# Values estimated by a neural network (not first-principles results)

Calculations on Rh4SiAs in R-3m, No. 166 with ML-DFT (r2SCAN) yield a 700–1350 nm absorption cross section per volume of a sphere in water in the small-particle limit of 6.45 μm²/μm³.